# Surrogate-model predictions for real and hypothetical materials (not calculations)

GdBi₃O₆ (space group I-42m) by ML-r2SCAN+rVV10 → electron effective mass m* 0.57 m0